ML-r2SCAN gives the (110) surface of GaZn4AlAs2O12 (space group No. 15) an ionization energy of 6.95 eV.
ML-r2SCAN+rVV10 gives the (100) surface of KAlSnS4 (space group I-4) an ionization energy of 6.54 eV.
ML-r2SCAN predicts that the (0001) surface of lanthanum titanium oxide La3TiO6 (space group No. 148) has an ionization energy of 2.41 eV.
ML-r2SCAN gives the (001) surface of cesium scandium oxide CsScO2 (space group No. 61) an ionization energy of 3.72 eV.
ML-r2SCAN+rVV10 predicts that the (0001) surface of strontium calcium antimonide SrCa5Sb4 (space group No. 164) has an ionization energy of 3.26 eV.
ML-r2SCAN predicts that the (001) surface of silver copper niobium telluride AgCu2NbTe4 (space group No. 111) has an ionization energy of 4.39 eV.
ML-r2SCAN gives the (11-20) surface of AlPo (space group No. 194) an ionization energy of 4.98 eV.
ML-r2SCAN predicts that the (11-20) surface of cadmium zinc sulfide CdZn3S4 (space group No. 156) has an ionization energy of 6.24 eV.